Predictions of a model fitted to DFT for real and hypothetical materials (not simulated directly).

Calculations on a (0001)-oriented surface of RbNaPbTiO4 (P3) with ML-r²SCAN+U yield an E_vac − E_VBM of 4.3 eV.

Calculations on melt-quenched amorphous HfO2-Nb2O5-ZrO2 (molar ratio 69.6:24.2:6.2) with ML-r²SCAN+rVV10 (remark: a learned potential made the glass) yield an elastic modulus of 116 GPa.

With ML-hybrid DFT (HSE06), we obtain for H2CrO4 (Pnma) a predicted energy gap of 4.2 eV.

With ML-r²SCAN+rVV10, we obtain for the (100) surface of Ge2BiTe4 (C2/m) a surface formation energy of 0.2 J/m^2.

Calculations on Os (0001) on top of ThO2 (111) (fluorite type) with ML-r²SCAN+rVV10 (remark: this method failed a lab check) yield a work of separation W_sep of 1.3 J/m^2.

With ML-DFT (r2SCAN), we obtain for the (0001) surface of LaTa4Se8 (P63/mmc) a surface formation energy of 0.6 J/m^2.

With ML-DFT (r2SCAN), we obtain for Pd2TiSn (I4/mmm) an E_form of -0.6 eV atom⁻¹.

With ML-HSE06 + SOC, we obtain for a ZnSeTe (31.25% Te)/Al0.8125Ga0.1875P0.875Sb0.125 heterostructure, strained to ZnTe (001) (remark: this method failed a lab check) a valence band offset (ZnSe0.6875Te0.3125 relative to Al0.8125Ga0.1875P0.875Sb0.125) of -0.2 eV.

Calculations on La(Ca) in CaAl2O4 (Fd-3m) with ML-DD-RSH-CAM (remark: further charges may be stable) yield a (1+/0) donor level above the valence band of 7.4 eV.

With ML-DFT (r2SCAN), we obtain for C17H19ClN2O3 (C2) a r2SCAN electronic dielectric constant of 2.8.

Calculations on Hf14NbCo8Ru8 (I-4m2) with ML-DFT (r2SCAN) yield a shear modulus μ of 94 GPa.

Calculations on Y4In3Ga2H9Pd3 (P6/mmm) with ML-DFT (r2SCAN) yield a free-carrier plasma frequency of 3.6 eV.